Predictions of a model fitted to DFT for materials that may not exist (not first-principles results)

Calculations on orthorhombic Cr4F2O5 (C222_1) with ML-r2SCAN+U+rVV10 shifted to the HSE06 gap yield a direct absorption edge (α = 10 μm⁻¹) of 4.2 eV. Calculations on hexagonal As4AtNaO6 (P6/mmm) with ML-r2SCAN+rVV10 shifted to the HSE06 gap yield a direct absorption edge (α = 10 μm⁻¹) of 4.1 eV. Calculations on CuNi2(VO4)2 (P21/c) with ML-r2SCAN+U shifted to the HSE06 gap yield a direct absorption edge (α = 10 μm⁻¹) of 3.8 eV. With ML-r2SCAN shifted to the HSE06 gap, we obtain for rhombohedral ClF2Rb (R-3m) a direct absorption edge (α = 10 μm⁻¹) of 7.1 eV. With ML-r2SCAN+rVV10 shifted to the HSE06 gap, we obtain for VAg3SnTe2S10 (P2/m) a direct absorption edge (α = 10 μm⁻¹) of 1.6 eV. With ML-r2SCAN+U+rVV10 shifted to the HSE06 gap, we obtain for monoclinic F6O2Pd3V (C2/m) a direct absorption edge (α = 10 μm⁻¹) of 2.4 eV. Calculations on Ti3Cr2F10 (R3m) with ML-r2SCAN+U shifted to the HSE06 gap yield a direct absorption edge (α = 10 μm⁻¹) of 2.8 eV. With ML-r2SCAN+rVV10 shifted to the HSE06 gap, we obtain for Mg4VS5 (I4/m) a direct absorption edge (α = 10 μm⁻¹) of 4.5 eV.